{"compound": "Bi(0001) contact to 1L-TiS3", "method": "ML-r2SCAN+rVV10 with HSE06 band edges", "remark": "this method failed a lab check", "n-type SBH [eV]": 0.24}
{"compound": "monolayer BiOBr on Nb2CS2", "method": "ML-r2SCAN+rVV10 with HSE06 band edges", "remark": "this method failed a lab check", "n-type SBH [eV]": 0.86}
{"compound": "monolayer HfSe2 on Ni(111)", "method": "ML-r2SCAN+rVV10 with HSE06 band edges", "remark": "this method failed a lab check", "n-type SBH [eV]": 0.23}
{"compound": "AuAl2(111) contact to 1L-SnO", "method": "ML-r2SCAN+rVV10 with HSE06 band edges", "remark": "this method failed a lab check", "n-type SBH [eV]": 1.62}
{"compound": "Ti(0001) contact to 1L-BiOI", "method": "ML-r2SCAN+rVV10 with HSE06 band edges", "remark": "this method failed a lab check", "n-type SBH [eV]": -0.64}
{"compound": "Ta2Se contact to 1L-MoS2", "method": "ML-r2SCAN+rVV10 with HSE06 band edges", "remark": "this method failed a lab check", "n-type SBH [eV]": 0.15}
{"compound": "In(101) contact to 1L-SnO", "method": "ML-r2SCAN+rVV10 with HSE06 band edges", "remark": "this method failed a lab check", "n-type SBH [eV]": 1.57}
{"compound": "monolayer Bi2Se3 on Ti(11-20)", "method": "ML-r2SCAN+rVV10 with HSE06 band edges", "remark": "this method failed a lab check", "n-type SBH [eV]": -0.49}
{"compound": "ZrSiSe contact to 1L-MoTe2", "method": "ML-r2SCAN+rVV10 with HSE06 band edges", "remark": "this method failed a lab check", "n-type SBH [eV]": 1.16}
{"compound": "HfTe2 contact to 1L-h-BN", "method": "ML-r2SCAN+rVV10 with HSE06 band edges", "remark": "this method failed a lab check", "n-type SBH [eV]": 3.75}
{"compound": "Sb(01-12) contact to 1L-α-In2Se3 (octahedral In down)", "method": "ML-r2SCAN+rVV10 with HSE06 band edges", "remark": "this method failed a lab check", "n-type SBH [eV]": -0.41}
{"compound": "Cd(0001) contact to 1L-Sb2Te3", "method": "ML-r2SCAN+rVV10 with HSE06 band edges", "remark": "this method failed a lab check", "n-type SBH [eV]": -0.31}
{"compound": "Ti2CCl2 contact to 1L-Sb2Te3", "method": "ML-r2SCAN+rVV10 with HSE06 band edges", "remark": "this method failed a lab check", "n-type SBH [eV]": 0.23}
{"compound": "Mg(0001) contact to 1L-ZrS3", "method": "ML-r2SCAN+rVV10 with HSE06 band edges", "remark": "this method failed a lab check", "n-type SBH [eV]": 0.01}
{"compound": "monolayer MoSe2 on Tl(10-10)", "method": "ML-r2SCAN+rVV10 with HSE06 band edges", "remark": "this method failed a lab check", "n-type SBH [eV]": 0.39}
{"compound": "NiAl(110) contact to 1L-arsenene", "method": "ML-r2SCAN+rVV10 with HSE06 band edges", "remark": "this method failed a lab check", "n-type SBH [eV]": 0.66}